Output of a DFT surrogate for real and hypothetical materials (not first-principles results).

BaNi4ScSi4 (P4/mmm); ML-r2SCAN; shear modulus: 49.0 GPa
SrGe/α-Ga2O3(0001) Schottky contact; ML-r2SCAN with HSE06 band edges (remark: this method failed a lab check); n-type SBH: 0.08 eV
zircon-type CaCrO4(100)/matlockite-type PbBrF(001) stack; ML-r2SCAN+rVV10 with HSE06 band edges; ΔE_v (CaCrO4 relative to PbBrF): -1.12 eV
C11La6P6Ru8Sr6 (P4mm); ML-r2SCAN; formation enthalpy: -0.64 eV atom⁻¹
SrSm2O4 (Fd-3m); ML-r2SCAN; hole effective mass: 2.52 m_e
CuZn(110) on a NiGe(011) substrate; ML-r2SCAN+rVV10 (remark: this method failed a lab check); separation work: 2.27 J m-2
Sc2Pt/diamond(110) Schottky contact; ML-r2SCAN; interface energy: 3.21 J m-2
Br2Ca3O4Te (Amm2); ML-r2SCAN; predicted band gap: 4.03 eV
BaF7Nb (P21/m), one niobium and one barium atom with their lattice sites swapped, charge: 0; ML-r2SCAN; formation energy of a close antisite pair: 5.69 eV
BeLi2O4Pt (I-4), (100) slab; ML-r2SCAN; ionization energy: 5.51 eV
amorphous Al68P19Ti13 oxide; ML-r2SCAN with HSE06's shift (remark: a learned potential made the glass; this method failed a lab check); predicted optical band gap E_g from the Tauc plot: 4.36 eV
cubic Fe(110) on a trigonal Hf2N2S(0001) substrate, coincidence cell 2; ML-r2SCAN+rVV10 with HSE06 band edges (remark: this method failed a lab check); n-type SBH: -0.03 eV